Na4ZnO3 (Cc)
functional: ML-r2SCANh
electronic permittivity: 2.83

SmYCuTiO₆ (P2₁, no. 4)
functional: ML-HSE06, on the structure from r2SCAN+U
electronic permittivity: 4.77